1. O5Sc2Zr (C2/c): ML-r2SCANh (remark: without LO-TO splitting) highest Γ-point phonon frequency 750 cm-1
2. Sr(OH)F·4H2O (P-1): ML-r2SCAN+rVV10 (remark: without LO-TO splitting) highest Γ-point phonon frequency 3775 cm-1